Compound & Symmetry & Method & Predicted E$_g$ [eV] \\
\hline
orthorhombic V$_7$Cr$_8$AsCl$_{14}$O$_{18}$ & Pmm2, no. 25 & ML-r²SCAN+U & 0.71 \\